Machine-learning estimates for materials that may not exist (not calculations)

With ML-r2SCAN, we obtain for YSnO2V(010) surface [C2/c] a specific surface energy of 0.97 J/m2.
With ML-r2SCAN+rVV10, we obtain for the (001) surface of Li2BaSi [Pmmn] a specific surface energy of 0.55 J/m2.
Calculations on Nb2BiO7(10-12) surface [P6_3/mmc] with ML-r2SCAN yield a specific surface energy of 0.49 J/m2.
With ML-r2SCAN+rVV10, we obtain for Al2Co3Fe(110) surface [P4/mmm] a specific surface energy of 2.66 J/m2.